Neural-network predictions for materials that may not exist (not simulated directly):

We ran ML-r2SCAN with HSE06 band edges on the point defect Cr_S in Cu2CdGeSSe3 (space group No. 8) (at the defect's most favorable μ limit) (remark: further charges may be stable) and found that its formation energy with Fermi level in mid gap is 2.14 eV.
When the point defect N_S in AgCd2InS4 (space group No. 121) (at the defect's most favorable μ limit) is calculated with ML-r2SCAN+rVV10 with HSE06 band edges (remark: further charges may be stable), the formation energy with Fermi level in mid gap is 3.90 eV.
We ran ML-r2SCAN with HSE06 band edges on the point defect Mg_Bi in Hf3Ni4Bi4 (space group No. 121) (at the defect's most favorable μ limit) (remark: further charges may be stable) and found that its formation energy with Fermi level in mid gap is 2.34 eV.
When the point defect Li_Mg in trirutile-type MgTa2O6 (at the defect's most favorable μ limit) is calculated with ML-r2SCAN with HSE06 band edges (remark: further charges may be stable), the formation energy with Fermi level in mid gap is 0.18 eV.
We ran an ML model of the study of a defect (r2SCAN+rVV10, against HSE06's band edges) on the point defect Sn_Sb in Sb16Se21S3 (space group No. 2) (remark: further charges may be stable) and found that its defect's formation energy in mid-gap, under the growth that favours it is 0.22 eV.
When the point defect B_Si in Si (space group No. 227) (at the defect's most favorable μ limit) is calculated with ML-r2SCAN with HSE06 band edges (remark: further charges may be stable), the formation energy with Fermi level in mid gap is 0.82 eV.
We ran ML-r2SCAN with HSE06 band edges on the point defect Ba_i in Ba2SiO4 (space group No. 139) (at the defect's most favorable μ limit) (remark: further charges may be stable) and found that its formation energy with Fermi level in mid gap is 6.46 eV.
When the point defect Au_i in GaNbO4 (space group No. 12) (at the defect's most favorable μ limit) is calculated with ML-r2SCAN with HSE06 band edges (remark: further charges may be stable), the formation energy with Fermi level in mid gap is 2.70 eV.
When the point defect N_O in LuNbO4 (space group No. 15) (at the defect's most favorable μ limit) is calculated with ML-r2SCAN with HSE06 band edges (remark: further charges may be stable), the formation energy with Fermi level in mid gap is 1.83 eV.
When the point defect Cl_i in V13S16 (space group No. 2) is calculated with an ML model of the study of a defect (r2SCAN, against HSE06's band edges) (remark: further charges may be stable), the defect's formation energy in mid-gap, under the growth that favours it is 3.06 eV.
We ran ML-r2SCAN with HSE06 band edges on the point defect Co_Zn in nowackiite (Cu6Zn3As4S12) (at the defect's most favorable μ limit) (remark: further charges may be stable) and found that its formation energy with Fermi level in mid gap is 0.18 eV.
When interstitial H in Zr3TiO8 (space group I-42m) is calculated with an ML model of the study of a defect (r2SCAN, against HSE06's band edges) (remark: further charges may be stable), the defect's formation energy in mid-gap, under the growth that favours it is 0.72 eV.
We ran an ML model of the study of a defect (r2SCAN, against HSE06's band edges) on the point defect In_Zn in B3 ZnO (remark: further charges may be stable) and found that its defect's formation energy in mid-gap, under the growth that favours it is -0.58 eV.
We ran ML-r2SCAN with HSE06 band edges on the point defect Li_Hg in Ag2HgGeS4 (space group No. 7) (at the defect's most favorable μ limit) (remark: further charges may be stable) and found that its formation energy with Fermi level in mid gap is 0.15 eV.
When Fe on Zn's site in Zn3BeSe4 (space group P-43m) (in the growth that favours it most) is calculated with ML-r2SCAN with HSE06 band edges (remark: further charges may be stable), the formation energy with Fermi level in mid gap is 0.30 eV.
We ran ML-r2SCAN with HSE06 band edges on the point defect Se_O in CaNb2O4 (space group No. 57) (at the defect's most favorable μ limit) (remark: further charges may be stable) and found that its formation energy with Fermi level in mid gap is 1.48 eV.
When the point defect F_S in Mg5CdS6 (space group No. 12) (at the defect's most favorable μ limit) is calculated with ML-r2SCAN with HSE06 band edges (remark: further charges may be stable), the formation energy with Fermi level in mid gap is 0.78 eV.
When the point defect v_O in V3Fe2BO12 (space group No. 194) (at the defect's most favorable μ limit) is calculated with ML-r2SCAN with HSE06 band edges (remark: further charges may be stable), the formation energy with Fermi level in mid gap is 0.72 eV.
When the point defect Sn_Hf in HfGeO4 (space group No. 167) is calculated with an ML model of the study of a defect (r2SCAN, against HSE06's band edges) (remark: further charges may be stable), the defect's formation energy in mid-gap, under the growth that favours it is 0.72 eV.
When interstitial Mg in Ga3AlP4 (space group I-42m) is calculated with an ML model of the study of a defect (r2SCAN, against HSE06's band edges) (remark: further charges may be stable), the defect's formation energy in mid-gap, under the growth that favours it is 2.37 eV.
We ran ML-r2SCAN+rVV10 with HSE06 band edges on the point defect Br_Se in SrPrCuSe3 (space group No. 62) (at the defect's most favorable μ limit) (remark: further charges may be stable) and found that its formation energy with Fermi level in mid gap is 0.63 eV.
We ran ML-r2SCAN+rVV10 with HSE06 band edges on O on Se's site in Ag2BiScSe4 (space group P2/m) (in the growth that favours it most) (remark: further charges may be stable) and found that its formation energy with Fermi level in mid gap is 1.27 eV.
When the point defect Li_P in Sr6Ca3SnP12 (space group No. 14) (at the defect's most favorable μ limit) is calculated with ML-r2SCAN+rVV10 with HSE06 band edges (remark: further charges may be stable), the formation energy with Fermi level in mid gap is 1.71 eV.
When N on S's site in MgHg2S3 (space group Imm2) is calculated with an ML model of the study of a defect (r2SCAN+rVV10, against HSE06's band edges) (remark: further charges may be stable), the defect's formation energy in mid-gap, under the growth that favours it is 3.74 eV.